* In9SnBi17Se25 (R-3m): ML-r²SCAN+rVV10 imaginary part of the interband dielectric function at 1.25 eV 14
* TaMgLaSrO6 (P1): ML-r2SCAN vibrational free energy F_vib at T = 600 K -64 meV atom⁻¹
* Rh2MnBa (Fm-3m): ML-r2SCAN solar absorptivity of the opaque material 44 %
* Ba2SiS4 (110) surface (Ama2): ML-r²SCAN+rVV10 E − E_VBM of occupied surface states 0.25 eV